Estimates, from a fitted model

# ML-estimated forbidden gap [eV]; ML-estimated shear modulus [gigapascals]
Rb₄Ge₃Mn₆O₁₇, 1.98 38.1
I4/mmm BaMn₁.₉Zn₀.₁As₂, 0.85 29.2
Tl₆HgTe₂O₁₀, 2.36 17.3
Fe₃Br₈, 1.98 9.1
BaCu₀.₉₅Si₀.₀₅O₂, 1.44 35.1
Ni₀.₃Fe₀.₇O, 2.46 60
Ir₂HfNa₂O₇, 0.37 55
F1.95H0.05, 5.60 3.35